At the ML-r2SCAN meta-GGA level, a (011)-oriented surface of Al2 Co1 In1 (space group Immm) shows a surface energy of 1.18 J/m2.